According to ML-r²SCAN, orthorhombic In₃Rh₄Ta (space group Pmmn, #59) has a ΔHf of -0.51 eV atom⁻¹. At the ML-r²SCAN level, orthorhombic Ni₃CoAs₄ (space group Pmma, #51) shows a ΔHf of -0.25 eV atom⁻¹.